In place of calculations or measurements, all entries below give a machine-learned model's estimate of what the named method would yield. Some random noise has been added.

ML-estimated HSE06 predicts the neutral-pair binding energy (positive when the pair is more stable than its separate neutral parts) for the nearest-neighbour configuration of Ru on the Zn sublattice and P substituting for Zn in wurtzite ZnO to be 0.8 eV.
For reference, the ML-estimated HSE06 defect-defect binding energy for interstitial Mo and the Ag_Ga substitutional defect in adjacent positions in the GaP (F-43m) lattice (remark: all defects neutral) is 2.5 eV.
In ML-estimated HSE06, the pair stabilization energy (energy saved by combining two neutral defects into a neutral complex) associated with a vacancy on the Si sublattice as a nearest neighbour of one Cd atom in place of a host Si atom in Si2N2O (Cmc21) is 3.8 eV.
ML-estimated HSE06 predicts the pair binding energy (energy of the isolated neutral defects minus that of the neutral pair) for LaAlO3 with the Co_Al substitutional defect sitting right next to the V_O defect to be 1.39 eV.
Result for the nearest-neighbour pair of S substituting for Te and an extra Nb atom between lattice sites in ZnTe (F-43m), ML-estimated HSE06 level, neutral binding energy (referenced to the two isolated neutral defects, positive if pairing is favoured): 0.4 eV.
